Properties predicted by machine learning for possibly hypothetical materials.

Compound	Space group	System	Theory	Lattice thermal diffusivity (D_lat) [mm²/s]
SrLu2Se4	Cmcm, orthorhombic	temp. 300 K	ML-r2SCAN	1.5
Sm3ScO6	R-3, rhombohedral	temp. 300 K	ML-r2SCAN	4
Np12In3Ag3Sn3Se28	F-43m, cubic	temp. 300 K	ML-r2SCAN	0.7
Cr2SiSe4	Fddd, orthorhombic	temp. 300 K	ML-r2SCAN+U	2.2